ML estimates for real and hypothetical materials (not simulated directly).

[ML-HSE06] Rb3CaV2F9 in No. 164: estimated band gap = 3.83 eV
[ML-HSE06] Sb4Ti3O12 in No. 16: estimated band gap = 3.19 eV